formula	method	remark	ε(0)
SiC<sub>0.19</sub>N<sub>0.534</sub> glass (2.741 g/cm3)	ML-DFT (r2SCAN)	a learned potential made the glass	13.0
amorphous Al88B12 oxide	ML-DFT (r2SCAN)	a learned potential made the glass	7.9
PSiZrON glass (17.7 at.% P, 7.7 at.% Si, 5.6 at.% Zr, 65.6 at.% O and 3.5 at.% N)	ML-DFT (r2SCAN)	a learned potential made the glass	6.23
HfAlON glass (28 at.% Hf, 10.4 at.% Al, 41.9 at.% O and 19.7 at.% N)	ML-DFT (r2SCAN)	a learned potential made the glass	19.6
tin hafnium tungsten oxide glass (Hf/(Sn+Hf+W) = 0.19, W/(Sn+Hf+W) = 0.19)	ML-DFT (r2SCAN)	a learned potential made the glass	14.8
IGZO glass (Zn:Ga:In = 73:15:12)	ML-DFT (r2SCAN)	a learned potential made the glass	12.7
amorphous C48Si52 at 2.608 g/cm³	ML-DFT (r2SCAN)	a learned potential made the glass	13.0
LaZrSiON glass (21.4 at.% La, 15.2 at.% Zr, 4.5 at.% Si, 33.6 at.% O and 25.3 at.% N)	ML-DFT (r2SCAN)	a learned potential made the glass	25.9
bismuth tin aluminum oxide glass (Sn/(Bi+Sn+Al) = 0.3, Al/(Bi+Sn+Al) = 0.2)	ML-DFT (r2SCAN)	a learned potential made the glass	19.3
amorphous As30S52Te18	ML-DFT (r2SCAN)	a learned potential made the glass	12.4
boron hafnium scandium oxide glass (B<sub>0.76</sub>Hf<sub>0.17</sub>Sc<sub>0.07</sub>O<sub>1.585</sub>)	ML-DFT (r2SCAN)	a learned potential made the glass	6.48
Ge-Se-S glass (31 at.% Se and 20 at.% S, balance Ge)	ML-DFT (r2SCAN)	a learned potential made the glass	18.6